Estimated by a model fitted to DFT

formula & space group & case & method & binding energy (positive if they attract) (Sc_Hf(-1) + N_i(+3) → Sc_Hf–N_i(+2)) [eV] \\
\hline
monoclinic HfO2 & P21/c & Sc on Hf's site next to interstitial N & ML-estimated HSE06 & 1.4 \\